Rough figures, taken from calculations and perturbed at random

Crystal & Symmetry & Case & Theory & Remark & Result \\
\hline
CdTe & F-43m & vanadium migration by the interstitial mechanism, zinc-blende, charge +2, unpaired electrons: 3 & approximate r2SCAN & The search reached its limit of time before it had tried every likely hop, so a lower path is likelier than usual; By the program's test, r2SCAN's top is a crossing of two electronic states, and not a smooth saddle & migration barrier (in all three dimensions) 0.99 eV \\
orthorhombic YF3 & - & interstitially diffusing La, q = +3 & approximate r2SCAN & In r2SCAN a form with the displaced host atom further from the guest, or the host further rearranged, lies up to 0.4 eV below the lowest compact form & diffusion barrier (within the (1 0 0) plane) 1.53 eV \\
rutile SnO2 & - & Mg_Sn bound to a nearest-neighbour Sn vacancy with charge -6 & approximate HSE06 & r2SCAN's barrier changed by -0.51 eV from the smaller supercell to the larger, so it may not be converged in the cell's size; The guest and the vacancy have formal charges of one sign, so they may repel, and be kept together only by the definition; In r2SCAN a form with the empty site further from the guest, or the host further rearranged, lies up to 1.0 eV below the lowest compact form; In r2SCAN, at the lowest form, a mostly filled level lies 0.35 eV above the host's conduction edge, so with that method's gap the defect may not hold this charge there & kinetic barrier to long-range diffusion (in all three dimensions) 2.06 eV \\
garnet Y3Al5O12 & - & Co atom at an interstitial site in charge state 0, unpaired electrons: 1 & approximate HSE06 & - & long-range migration barrier (in all three dimensions) 0.23 eV \\
wurtzite ZnO & - & Ru(i) in the +2 charge state & approximate r2SCAN & At the highest saddle the closed shell isn't the lowest electronic state; If the spin changes on the way, to 4 unpaired electrons, the barrier in r2SCAN in the smaller cell could be as low as 1.13 eV; If the spin changes on the way, to 2 unpaired electrons, the barrier in r2SCAN could be as low as 1.01 eV; If the spin changes on the way, to 2 unpaired electrons, the barrier in HSE06 could be as low as 1.35 eV & rate-limiting migration barrier (within the (0 0 1) plane) 1.42 eV \\
Cu2O & Pn-3m & La migration by the interstitial mechanism, cuprite, charge +3 & approximate HSE06 & The lowest form's or the saddle's largest moves, in the smaller cell and then in HSE06, add up to over 0.8 Å, so HSE06's value is less sure & diffusion barrier (in all three dimensions) 0.56 eV \\
4H-SiC & - & interstitial In atom in the +1 charge state & approximate r2SCAN & - & migration barrier (within the (0 0 1) plane) 3.41 eV \\
TiSi2 & - & vacancy-mediated Mo_Ti (V_Ti partner), C54 & approximate r2SCAN & In r2SCAN the search met a form with two or more host atoms on other elements' sites, 1.2 eV under the path's top & hopping barrier for long-range diffusion (in all three dimensions) 4.63 eV \\
GaSb & - & mobile interstitial H [-1], zinc-blende & approximate HSE06 & - & migration barrier (in all three dimensions) 0.94 eV \\
Si3N4 & P63/m & +1 state of interstitial Cr atoms, β-phase, unpaired electrons: 5 & approximate r2SCAN & - & hopping barrier for long-range diffusion (along [0 0 1]) 0.05 eV \\
ZnTe & F-43m & Be_Zn bound to a nearest-neighbour Zn vacancy with charge -2, zinc-blende & approximate HSE06 & - & long-range migration barrier (in all three dimensions) 1.92 eV \\
zircon, ZrSiO4 & - & Br on interstitial sites, q = -1 & approximate r2SCAN & In r2SCAN a form with the displaced host atom further from the guest, or the host further rearranged, lies up to 1.1 eV below the lowest compact form & diffusion barrier (along [0 0 1]) 0.06 eV \\
bulk 2H-WS2 & - & Ti_int [+2], unpaired electrons: 2 & approximate HSE06 & r2SCAN's barrier changed by -0.15 eV from the smaller supercell to the larger, so it may not be converged in the cell's size & diffusion barrier (within the (0 0 1) plane) 1.12 eV \\
zinc-blende GaAs & - & K in interstitial configuration, q = +1 & approximate r2SCAN & - & diffusion barrier (in all three dimensions) 0.95 eV \\
AlN & P63mc & +2 state of the O_N–V_N complex, wurtzite & approximate HSE06 & The guest and the vacancy have formal charges of one sign, so they may repel, and be kept together only by the definition & long-range migration barrier (within the (0 0 1) plane) 4.51 eV \\
ZrO2 & P21/c & interstitial S atom [+2], monoclinic & approximate r2SCAN & - & migration barrier (within the (1 0 0) plane) 2.96 eV \\
WSe2 & P63/mmc & diffusing Zn interstitials carrying total charge +2, bulk 2H & approximate r2SCAN & - & hopping barrier for long-range diffusion (within the (0 0 1) plane) 0.64 eV \\
Si2N2O & - & +1 state of P_i, orthorhombic & approximate r2SCAN & - & hopping barrier for long-range diffusion (along [0 0 1]) 1.38 eV \\
Al2O3 & - & Zn interstitial in charge state +2, θ-phase & approximate r2SCAN & - & migration barrier (along [0 1 0]) 1.01 eV \\
TiN & Fm-3m & Au_Ti + V_Ti complex, rock-salt & approximate r2SCAN & - & diffusion barrier (in all three dimensions) 3.42 eV \\
Sc2O3 & - & mobile interstitial Br in charge state +1, bixbyite & approximate HSE06 & - & migration barrier (in all three dimensions) 2.11 eV \\
CoSi2 & Fm-3m & As_Si-V_Si pair, fluorite-type & approximate r2SCAN & - & migration enthalpy (in all three dimensions) 1.88 eV \\
Ga2O3 & C2/m & Ni migration by the interstitial mechanism, β-phase, charge +1, unpaired electrons: 1 & approximate r2SCAN & - & diffusion barrier (along [0 1 0]) 0.39 eV \\
SnO & P4/nmm & migration of interstitial Co, tetragonal, charge +1, unpaired electrons: 2 & approximate r2SCAN & - & migration energy (within the (0 0 1) plane) 0.03 eV \\